Rough figures, taken from calculations and perturbed at random.

For the In0.5Al0.5As/In0.5Ga0.5As(001) heterostructure with an interfacial As atom replaced by S (2D concentration of 1.44×10¹⁴ atoms per cm²), the approximate r2SCAN meta-GGA site-energy difference ΔE (In0.5Al0.5As interior − In0.5Ga0.5As interior) is 0.16 eV.
Based on approximate r2SCAN meta-GGA, the transition level (+4/+2) above Ev for the (V_{O}–V_{O}) defect complex in ferroelectric orthorhombic hafnium oxide is estimated at about 3.27 eV.
The approximate HSE06 hybrid DFT prediction for the migration barrier height along [0 1 0] of migration of the platinum interstitial in monoclinic Ga2O3 (gallium oxide) (C2/m, β-phase, neutral charge state) is 1.29 eV.
For the E_bind (neutral pair from neutral constituents, isolated defects minus complex) of the (Si_{N}–Si_{N}) defect complex in β-silicon nitride, approximate HSE06 hybrid DFT yields about 5.40 eV.
At the approximate r²SCAN (VASP, on a learned potential's structure, cutoff ev: 450, mesh ang: 32) level, the E_seg per defect for the Σ3(112) GB in Cu with interstitial O at site 3 in a 2× supercell is about -0.85 eV.
The table lists the approximate r2SCAN meta-GGA strongest segregation energy for Y-doped Al at 600 K as -1.33 eV.
Note on the (V_{In}–Ti_{In}) defect complex in bixbyite indium oxide (remark: the host may rearrange around Ti_In–v_In(+1)): transition level (+1/-2) above Ev with approximate PBE0 is about 2.1 eV.
With approximate r²SCAN+rVV10 with HSE06 band edges, the conduction band offset Ec(RbH) − Ec(LaCuO2) for Fm-3m RbH(100) on R-3m LaCuO2(01-12) is about 0.29 eV.
Approximate r2SCAN meta-GGA puts the solute-vacancy binding energy (positive = attractive) for diffusion of gold-site gallium via gold vacancies in cubic Au (gold) (Fm-3m, fcc) at about 0.1 eV.
